Estimates, from a fitted model

Table. ML-estimated melting point [kelvins].
Al2PbSe6Si = 1139
Br3EuRb = 957
K2WS4 = 904
Rb3PrBr6 = 975
Bi2Tm = 1283
C2/c B2SiTe5 = 844
Ag3C2ClMgO6 = 949
P-3 As2Na2Se6Sn = 707
CoO3S = 1008
AlBO15Te2Zn6 = 1482
CuBi(PS3)2 = 865
Br3Cs2Rb = 872
CoHf2S2Se2 = 1630
Li9N6Na2Re = 1119
Pmma NiO3Sn = 2004
CsGa3Cl10 = 437
Pt2Re = 2267
Sm0.96Fe0.04S = 2279
Rh2Sc = 1933
K7Mg3Cl13 = 903
GaSSbZn = 1257
SrSi2P2 = 1633
Co4LuY6 = 1063
LiAs3O8 = 1073
Pr26Ru8Sn9 = 1246
Lu5Sn3 = 2146
K2Zn3 = 573
Cl3RbZn = 596
GdP2Rh2 = 1940
AgAs2BiSe6 = 799
GeAu = 680
Cu0.13Pd0.87 = 1622